Surrogate-model predictions for materials that may not exist.

Calculations on trigonal La2O3(01-11) covered by Au(111), fit 3 with ML-r2SCAN+rVV10 (remark: this method failed a lab check) yield an ideal work of separation of 0.86 J/m².
Calculations on Pbcm TlF(100) on Fm-3m Na2O(111) with ML-r2SCAN+rVV10 (remark: this method failed a lab check) yield an ideal work of separation of 0.28 J/m².
Calculations on Cmcm CaAg(111) on P63/mmc Ti3SiC2(0001) with ML-r2SCAN+rVV10 (remark: this method failed a lab check) yield an ideal work of separation of 2.57 J/m².
With ML-r2SCAN+rVV10, we obtain for LiRhO2(0001) covered by Au(100) (remark: this method failed a lab check) an ideal work of separation of 0.87 J/m².
With ML-r2SCAN+rVV10, we obtain for Ti3InN(110) covered by LaVO4(011) (remark: this method failed a lab check) an ideal work of separation of 2.72 J/m².
Calculations on HfB12(100) covered by ScSe(100) with ML-r2SCAN+rVV10 (remark: this method failed a lab check) yield an ideal work of separation of 2.24 J/m².
Calculations on CdTe(100) covered by NdZn(110) with ML-r2SCAN+rVV10 (remark: this method failed a lab check) yield an ideal work of separation of 1.50 J/m².
Calculations on hexagonal CdS(11-20) covered by SrHfO3(001) with ML-r2SCAN+rVV10 (remark: this method failed a lab check) yield an ideal work of separation of 1.04 J/m².
With ML-r2SCAN+rVV10, we obtain for Co2MnSi(110) covered by SrMg2Bi2(0001) (remark: this method failed a lab check) an ideal work of separation of 1.64 J/m².
Calculations on Bi2MgO6(110) covered by Na(100) with ML-r2SCAN+rVV10 (remark: this method failed a lab check) yield an ideal work of separation of 3.94 J/m².
With ML-r2SCAN+rVV10, we obtain for cubic La2O3(110) covered by SrO(100) (remark: this method failed a lab check) an ideal work of separation of 0.87 J/m².
Calculations on Co2MnGe(100) covered by TaN(10-10) [P-62m] with ML-r2SCAN+rVV10 (remark: this method failed a lab check) yield an ideal work of separation of 4.81 J/m².
With ML-r2SCAN+rVV10, we obtain for cubic ZnS(111)A covered by A15 W(110), fit 2 (remark: this method failed a lab check) an ideal work of separation of 2.66 J/m².
Calculations on HgCdTe2(100) [zincblende (110)] covered by YAg(110) with ML-r2SCAN+rVV10 (remark: this method failed a lab check) yield an ideal work of separation of 1.67 J/m².
With ML-r2SCAN+rVV10, we obtain for CsCuO(100) covered by Ta2Te3(20-1) (remark: this method failed a lab check) an ideal work of separation of 0.39 J/m².
Calculations on P63/mmc InGaO3(11-20) on P-43m Cu3TaTe4(110) with ML-r2SCAN+rVV10 (remark: this method failed a lab check) yield an ideal work of separation of 0.81 J/m².
With ML-r2SCAN+rVV10, we obtain for I41md TaP(101) on I-42d CuBSe2(101) (remark: this method failed a lab check) an ideal work of separation of 1.78 J/m².
Calculations on Ir(110) covered by Nb21S8(110) with ML-r2SCAN+rVV10 (remark: this method failed a lab check) yield an ideal work of separation of 6.03 J/m².
Calculations on Ba3P2O8(0001) covered by Sr3V2O8(0001) with ML-r2SCAN+rVV10 (remark: this method failed a lab check) yield an ideal work of separation of 1.29 J/m².
Calculations on P2/c YTaO4(001) on R-3m YOF(0001) with ML-r2SCAN+rVV10 (remark: this method failed a lab check) yield an ideal work of separation of 1.23 J/m².
Calculations on FeSe2(101) covered by Cu2WS4(001) with ML-r2SCAN+rVV10 (remark: this method failed a lab check) yield an ideal work of separation of 0.35 J/m².
With ML-r2SCAN+rVV10, we obtain for Ge(100) covered by ZrW2(111), fit 2 (remark: this method failed a lab check) an ideal work of separation of 3.99 J/m².
With ML-r2SCAN+rVV10, we obtain for ZnSe(111)A covered by PrCd(100) (remark: this method failed a lab check) an ideal work of separation of 1.97 J/m².
With ML-r2SCAN+rVV10, we obtain for P63/mmc Ti3Al(10-10) on Pm-3m TiTc(110) (remark: this method failed a lab check) an ideal work of separation of 4.77 J/m².